These calculated values have been blurred a little, so none is exact

With approximate hybrid DFT (HSE06), we obtain for Sn on Hf's site next to interstitial H in monoclinic HfO2 (P21/c) an E(+/-) - E_VBM of 4.31 eV.
With approximate hybrid DFT (HSE06), we obtain for the B(Al)-V(Al) associate in 2H-AlN (remark: B_Al–v_Al can rearrange into a lower defect) an E(+/0) - E_VBM of 0.52 eV.
Calculations on the As(Si)-V(C) associate in 4H-SiC with approximate hybrid DFT (HSE06) yield an E(2+/+) - E_VBM of 1.07 eV.
With approximate hybrid DFT (HSE06), we obtain for the Al(Si)-Se(Si) associate in diamond cubic Si an E(+/0) - E_VBM of 1.05 eV.
Calculations on the Ge(Al)-Zr(Al) associate in alpha-Al2O3 with approximate hybrid DFT (HSE06) yield an E(2+/0) - E_VBM of 4.93 eV.
Calculations on the Al(Zr)-C(O) associate in monoclinic ZrO2 with approximate hybrid DFT (HSE06) yield an E(3+/2+) - E_VBM of 3.17 eV.
Calculations on P on Si's site next to a vacancy of O in alpha-quartz SiO2 (P3221) with approximate hybrid DFT (HSE06) yield an E(0/-) - E_VBM of 6.43 eV.